Surrogate-model predictions

{"formula": "Ti5Se4(100) (I4/m) with a niobium-germanium(111) (Pm-3n) overlayer", "xc": "ML-estimated r²SCAN+rVV10", "work per unit area to separate the interface into two free surfaces [J m-2]": 1.61}
{"formula": "YRh2(100) (Fd-3m) with a chromium(110) (Im-3m) overlayer", "xc": "ML-estimated r²SCAN+rVV10", "work per unit area to separate the interface into two free surfaces [J m-2]": 3.7}
{"formula": "strontium telluride (100) (Fm-3m) with a Ta5N6(10-10) (P6_3/mcm) overlayer", "xc": "ML-estimated r²SCAN+rVV10", "remark": "this method failed a lab check: work of separation", "work per unit area to separate the interface into two free surfaces [J m-2]": 1.46}
{"formula": "Pm-3n V3Ge(111) on P-3m1 ZrTe2(0001)", "xc": "ML-estimated r²SCAN+rVV10", "work per unit area to separate the interface into two free surfaces [J m-2]": 2.23}
{"formula": "Immm K2PtS2(011) on P21/c Ca3WO6(001)", "xc": "ML-estimated r²SCAN+rVV10", "work per unit area to separate the interface into two free surfaces [J m-2]": 0.6}
{"formula": "I41/a SrMoO4(112) on Pmn21 Ag3PSe4(010)", "xc": "ML-estimated r²SCAN+rVV10", "work per unit area to separate the interface into two free surfaces [J m-2]": 0.46}
{"formula": "platinum(001) on Sn-terminated titanium tin carbide (0001) (211 MAX type)", "xc": "ML-estimated r²SCAN+rVV10", "remark": "this method has passed no lab check, and failed one on pairs that react", "reversible work per unit area to separate the interface into two free surfaces [J m-2]": 4.01}
{"formula": "Nb5N6(10-10) (P6_3/mcm) with a HfRu(100) (Pm-3m) overlayer", "xc": "ML-estimated r²SCAN+rVV10", "work per unit area to separate the interface into two free surfaces [J m-2]": 4.12}
{"formula": "P4/mbm Mo3B2(201) on P4/mmm TiAlN2(001) [rock salt (100)]", "xc": "ML-estimated r²SCAN+rVV10", "work per unit area to separate the interface into two free surfaces [J m-2]": 2.91}
{"formula": "SrMg(100) (Pm-3m) with a protactinium(110) (I4/mmm) overlayer", "xc": "ML-estimated r²SCAN+rVV10", "work per unit area to separate the interface into two free surfaces [J m-2]": 1.95}
{"formula": "Cmcm Pd3S(110) on Pm-3m HfRu(110)", "xc": "ML-estimated r²SCAN+rVV10", "work per unit area to separate the interface into two free surfaces [J m-2]": 3.73}
{"formula": "VRh3(110) (Pm-3m) with a hafnium ditelluride (0001) (P-3m1) overlayer", "xc": "ML-estimated r²SCAN+rVV10", "work per unit area to separate the interface into two free surfaces [J m-2]": 1.63}
{"formula": "molybdenum digermanide (001) (Pnma) with a pentatantalum trisilicide (101) (I4/mcm) overlayer", "xc": "ML-estimated r²SCAN+rVV10", "work per unit area to separate the interface into two free surfaces [J m-2]": 3.88}
{"formula": "I4/mcm V5Si3(100) on F-43m AgI(100)", "xc": "ML-estimated r²SCAN+rVV10", "remark": "this method failed a lab check: work of separation", "work per unit area to separate the interface into two free surfaces [J m-2]": 2.09}
{"formula": "HfW2(111) (Fd-3m) with a PrCd(100) (Pm-3m) overlayer", "xc": "ML-estimated r²SCAN+rVV10", "work per unit area to separate the interface into two free surfaces [J m-2]": 3.4}
{"formula": "tetraindium triselenide (010) (Pnnm) with a niobium monoxide (100) (Pm-3m) overlayer", "xc": "ML-estimated r²SCAN+rVV10", "remark": "this method failed a lab check: work of separation", "work per unit area to separate the interface into two free surfaces [J m-2]": 1.08}
{"formula": "pentatitanium trisilicide (10-11) (P6_3/mcm) with a Pd2B(110) (Pnnm) overlayer", "xc": "ML-estimated r²SCAN+rVV10", "work per unit area to separate the interface into two free surfaces [J m-2]": 3.76}
{"formula": "zirconium disilicide (021) (Cmcm) with a HoHg(100) (Pm-3m) overlayer", "xc": "ML-estimated r²SCAN+rVV10", "work per unit area to separate the interface into two free surfaces [J m-2]": 2.88}
{"formula": "zinc fluoride (110) (P4_2/mnm) with a calcium sulfate (100) (Cmcm) overlayer", "xc": "ML-estimated r²SCAN+rVV10", "work per unit area to separate the interface into two free surfaces [J m-2]": 0.47}
{"formula": "Fm-3m CaS(100) on I41/amd ThCl4(001)", "xc": "ML-estimated r²SCAN+rVV10", "work per unit area to separate the interface into two free surfaces [J m-2]": 0.41}
{"formula": "RbNdS2(10-14) (R-3m) with a calcium chloride (010) (Pnnm) overlayer", "xc": "ML-estimated r²SCAN+rVV10", "work per unit area to separate the interface into two free surfaces [J m-2]": 0.52}
{"formula": "zinc germanium arsenide (110) (I-42d) with a TbZn(110) (Pm-3m) overlayer", "xc": "ML-estimated r²SCAN+rVV10", "remark": "this method failed a lab check: work of separation", "work per unit area to separate the interface into two free surfaces [J m-2]": 1.92}
{"formula": "tungsten mononitride (10-10) (P-6m2) with a terbium arsenide (100) (Fm-3m) overlayer", "xc": "ML-estimated r²SCAN+rVV10", "work per unit area to separate the interface into two free surfaces [J m-2]": 1.31}
{"formula": "BaMg2Bi2(0001) (P-3m1) with a lithium niobate (11-20) (R3c) overlayer", "xc": "ML-estimated r²SCAN+rVV10", "work per unit area to separate the interface into two free surfaces [J m-2]": 0.99}
{"formula": "barium zincate (0001) (P3_121) with a rhodium(111) (Fm-3m) overlayer", "xc": "ML-estimated r²SCAN+rVV10", "remark": "this method failed a lab check: work of separation", "work per unit area to separate the interface into two free surfaces [J m-2]": 1.12}
{"formula": "potassium(111) (Im-3m) with a gold(111) (Fm-3m) overlayer", "xc": "ML-estimated r²SCAN+rVV10", "work per unit area to separate the interface into two free surfaces [J m-2]": 1.36}
{"formula": "iron(110) (Im-3m) with a MgAg(100) (Pm-3m) overlayer", "xc": "ML-estimated r²SCAN+rVV10", "work per unit area to separate the interface into two free surfaces [J m-2]": 2.8}
{"formula": "calcium(001) on lanthanum gallate (010) (orthorhombic perovskite type)", "xc": "ML-estimated r²SCAN+rVV10", "remark": "this method failed a lab check: a work of adhesion's change between two substrates", "reversible work per unit area to separate the interface into two free surfaces [J m-2]": 3.36}
{"formula": "gold(100) (Fm-3m) with a zirconium dihydride (101) (I4/mmm) overlayer", "xc": "ML-estimated r²SCAN+rVV10", "work per unit area to separate the interface into two free surfaces [J m-2]": 2.7}
{"formula": "lead(110) (Fm-3m) with an YAg(100) (Pm-3m) overlayer", "xc": "ML-estimated r²SCAN+rVV10", "work per unit area to separate the interface into two free surfaces [J m-2]": 2.17}
{"formula": "zinc aluminate (111) (Fd-3m) with a Cu3Sn(100) (Pmmn) overlayer", "xc": "ML-estimated r²SCAN+rVV10", "remark": "this method failed a lab check: work of separation", "work per unit area to separate the interface into two free surfaces [J m-2]": 2.14}
{"formula": "I4/mcm Mo5Si3(100) on P42/mmc PtS(101)", "xc": "ML-estimated r²SCAN+rVV10", "remark": "this method failed a lab check: work of separation", "work per unit area to separate the interface into two free surfaces [J m-2]": 2.62}